{"compound": "K3LaSb2O8", "space_group": "P-3m1", "method": "ML-HSE06", "predicted band gap [eV]": 4.78}
{"compound": "Ag₂Li₅Na₅S₆", "space_group": "C2/c, #15", "method": "ML-HSE06", "predicted band gap [eV]": 3.12}
{"compound": "ScRbP₂Se₆", "space_group": "P312, #149", "method": "ML-GW (G0W0@r2SCAN)", "predicted band gap [eV]": 3.61}
{"compound": "Ga₂MgSiAs₄", "space_group": "Pmmn, #59", "method": "ML-HSE06 with spin-orbit coupling", "predicted band gap [eV]": 1.03}
{"compound": "PaCrBa₂S₆", "space_group": "P2₁/c, #14", "method": "ML-HSE06", "predicted band gap [eV]": 2.27}
{"compound": "Sn₆H₆AgNO₄", "space_group": "P1̄, #2", "method": "ML-HSE06", "predicted band gap [eV]": 2.10}
{"compound": "C₈H₄P₂", "space_group": "Pmn2₁, #31", "method": "ML-HSE06", "predicted band gap [eV]": 3.75}
{"compound": "Sc7GeS5", "space_group": "Cmcm", "method": "ML-HSE06", "predicted band gap [eV]": 0.00}
{"compound": "Cs2RbTlCl4", "space_group": "P-1", "method": "ML-HSE06", "predicted band gap [eV]": 5.02}
{"compound": "NaRbPo", "space_group": "P4/nmm, #129", "method": "ML-HSE06", "predicted band gap [eV]": 2.01}
{"compound": "Rh₂Ag₃SeCl₄F₁₂", "space_group": "P4/nmm, #129", "method": "ML-HSE06", "predicted band gap [eV]": 0.00}
{"compound": "HgGe₂Ni₂O₇", "space_group": "P1̄, #2", "method": "ML-HSE06", "predicted band gap [eV]": 2.80}
{"compound": "Rb₂SbCuBr₆", "space_group": "I4/mmm, #139", "method": "ML-HSE06", "predicted band gap [eV]": 1.17}
{"compound": "Be2O(SbO3)2", "space_group": "Pa-3", "method": "ML-GW (G0W0@r2SCAN)", "predicted band gap [eV]": 3.95}
{"compound": "Bi₃Sn₂La", "space_group": "Pmc2₁, #26", "method": "ML-HSE06", "predicted band gap [eV]": 0.00}
{"compound": "PuLiF₆", "space_group": "R3̄, #148", "method": "ML-HSE06", "predicted band gap [eV]": 3.71}